# Predictions of a model fitted to DFT for real and hypothetical materials (not first-principles results)

compound	symmetry	theory	remark	result
Ir$_{4}$Ge$_{2}$SiB(10$\bar{1}$)	P2$_{1}$, no. 4	ML-PBEsol	-	surface energy 1.61 J/m²
Cu$_{3}$AsS$_{4}$(110)	P$\bar{4}$3m, no. 215	ML-r2SCAN	-	surface energy 0.28 J/m²
amorphous Al65P23C12 oxide	-	ML-r2SCAN+rVV10	a learned potential made the glass	density ρ 2.82 g cm⁻³
Si$_{0.86}$Al$_{0.08}$B$_{0.03}$Ba$_{0.03}$O$_{0.938}$N$_{0.652}$ glass	-	ML-r2SCAN with HSE06's shift	a learned potential made the glass; this method failed a lab check	predicted Tauc gap 5.27 eV
CaIn$_{2}$SiGe	P4/nmm, no. 129	ML-r2SCAN	-	B$_{0}$ 53 GPa
InSe(0001) (P6$_{3}$/mmc) on an InGaO$_{3}$(0001) (P6$_{3}$/mmc) substrate	-	ML-r2SCAN+rVV10 with HSE06 band edges	-	valence-band offset (InSe minus InGaO$_{3}$) 2.23 eV
Fe(110) (Im$\bar{3}$m)/Mg$_{2}$NF(001) (I4$_{1}$/amd) contact	-	ML-r2SCAN+rVV10 with HSE06 band edges	this method failed a lab check	Schottky barrier height for electrons 1.51 eV
AlP(001)/CuZn interface	-	ML-r2SCAN	-	energy per unit interface area 1.07 J/m²
crystalline Ru3ZrN4 on amorphous HfO2 with 7 O/nm² between them	-	ML-r2SCAN	a learned potential made the glass	work of separation with slabs frozen at the interface geometry 3.56 J/m²
Te$_{14}$H$_{16}$AgS$_{6}$	P$\bar{1}$, no. 2	ML-r2SCAN+rVV10	-	plasma energy 1.42 eV
GaP(110) (F$\bar{4}$3m) on a Sr$_{2}$SnS$_{4}$(010) (Ama2) substrate	-	ML-r2SCAN+rVV10	this method failed a lab check	work of separation 0.65 J/m²
W with Zn in solid solution (400 K)	-	ML-r2SCAN	-	segregation free energy at grain boundaries (ΔF$_{seg}$) -0.93 eV
Ta$_{2}$PtCu(001)	Pmm2, no. 25	ML-r2SCAN	-	surface energy 2.21 J/m²
SrHfO$_{3}$/LaAl$_{x}$Lu$_{1-x}$O$_{3}$ (x = 0.5), coherently strained to (001)-oriented BaTi$_{0.5}$Ge$_{0.5}$O$_{3}$	-	an ML model of a dielectric-dependent hybrid with spin–orbit coupling	this method failed a lab check	valence-band offset (SrHfO$_{3}$ minus LaAl$_{0.5}$Lu$_{0.5}$O$_{3}$) -0.67 eV
Sc$_{6}$RuCu(110)	I4/mmm, no. 139	ML-r2SCAN	-	work function φ 3.43 eV
TaIr$_{5}$Ga$_{4}$	P4/mmm, no. 123	ML-r2SCAN	-	shear modulus of elasticity 102 GPa
amorphous Bi40Te27Al21Ge12 oxide	-	ML-r2SCAN with HSE06's shift	a learned potential made the glass; this method failed a lab check	predicted Tauc gap 3.73 eV
Cs$_{4}$Ag$_{2}$Te$_{5}$Se	C2, no. 5	ML-r2SCAN+rVV10	-	shear modulus of elasticity 6.3 GPa
Ba$_{2}$La$_{3}$SnMoS$_{11}$	Pm, no. 6	ML-r2SCAN+rVV10	-	electron effective mass 3.5 m_e
Bi6O11	P-1	ML-r2SCAN+U	-	shear modulus of elasticity 39.9 GPa
Y$_{4}$Rh$_{7}$Sn$_{6}$(211)	Im$\bar{3}$m, no. 229	ML-r2SCAN+rVV10	-	surface energy 1.70 J/m²
Y$_{2}$Zr$_{5}$In$_{4}$Ni	P$\bar{3}$m1, no. 164	ML-r2SCAN	-	formation energy -0.40 eV atom⁻¹
Al$_{3}$Ru(110)	I4/mmm, no. 139	ML-r2SCAN	-	surface energy 1.33 J/m²
interface between W(110) and RuO$_{2}$(100) (rutile type)	-	ML-r2SCAN+rVV10	this method failed a lab check	work of separation 4.52 J/m²